# Learned estimates of DFT results for real and hypothetical materials (not first-principles results)

1. MnGa(SbO4)2 (No. 82): ML-HSE06 hybrid DFT shear modulus 66 GPa
2. RbAsBrCl3 (No. 2): ML-r2SCAN meta-GGA shear modulus 4.7 GPa
3. LaGaSn2 (P4/mmm): ML-r2SCAN meta-GGA shear modulus 32 GPa
4. Sb8P8Se7S (No. 120): ML-r²SCAN+rVV10 shear modulus 15 GPa
5. SrCeF6 (R-3): ML-r2SCAN meta-GGA shear modulus 12 GPa
6. KPtSi (No. 157): ML-r²SCAN+rVV10 shear modulus 14 GPa
7. zinc tetracyanidoborate (ZnB2C8N8) (No. 164): ML-r²SCAN+rVV10 shear modulus 8 GPa
8. Hf5Zr2Nb3Cr20 (No. 216): ML-r2SCAN meta-GGA shear modulus 73 GPa